Interstitial Be in GaAl4N5 (Cmc21) was studied in an ML model of the study of a defect (r2SCAN, against HSE06's band edges, with one trapped carrier's self-interaction removed) (remark: further charges may be stable), where its E_f(defect) at EF = (EV + EC)/2 for the most favorable chemical potentials equals 3.18 eV.
A N_O center in rhombohedral magnesium carbonate (R-3c, #167) (defect formation energy minimized over growth conditions) was studied in ML-r2SCAN with HSE06 band edges (remark: further charges may be stable), where its formation energy for EF in the middle of the band gap equals 2.81 eV.
Cu on Li's site in LiCuAl2Te4 (I-42m) (in the growth that favours it most) was studied in ML-r2SCAN with HSE06 band edges (remark: further charges may be stable), where its formation energy for EF in the middle of the band gap equals -0.05 eV.
Interstitial H in Sr2GaAlSe5 (Cmc21) (in the growth that favours it most) was studied in ML-r2SCAN+rVV10 with HSE06 band edges (remark: further charges may be stable), where its formation energy for EF in the middle of the band gap equals 1.41 eV.